Approximate values: calculated results with some random noise added.

With the approximate r2SCAN (VASP, relaxed, k points: 4) functional, the electron Schottky barrier shift Δφ_Bn for substitutional P on Si site 1 (2 Ge and 2 Si neighbors) in layer 1 of the a-Ti0.33(Si,Ge)0.67/Si0.5Ge0.5 interface (sample 2) works out to -0.09 eV.
Entry for C on N's site next to Mg on Ga's site in wurtzite GaN (P63mc): approximate r2SCAN lowest energy found at a separation of 3.74 Å relative to the nearest-neighbor pair (charge state -2) = about -0.70 eV.
The approximate r2SCAN value of the (1+/0) thermodynamic transition level above the valence band edge for Ga_As-N_As in gallium arsenide is about 0.2 eV.
The approximate r2SCAN+rVV10 with HSE06 band edges VBO (film − the substrate) for MoO3 (100) (Pnma)/P (010) (Cmce) is about -2.8 eV.
Question: For P_Ge or P_Si at the Ge/Si0.25Ge0.75(001) heterointerface (incorporated dose: 1.59x10^14 at/cm2) (remark: the alloy is an ordered stand-in), what is the partitioning energy (bulk Ge minus bulk Si0.25Ge0.75) in approximate HSE06? Answer: 0.08 eV.
If approximate r2SCAN+rVV10 is used for P42/mnm MoO2(101) on P-3m1 BaMg2P2(0001) (remark: this method failed a lab check: work of separation), the resulting ideal work of separation (W_sep) is about 1.03 J/m2.
For the barrier to long-range migration in three dimensions for Ga_i migration in cuprous oxide (Pn-3m, #224, cuprite, singly positive), the approximate HSE06 value is about 0.6 eV.
Estimated (0/2−) thermodynamic transition level below the conduction band edge for La_Zr-P_Si in zirconium silicate (I41/amd, #141) (approximate HSE06): 0.8 eV.
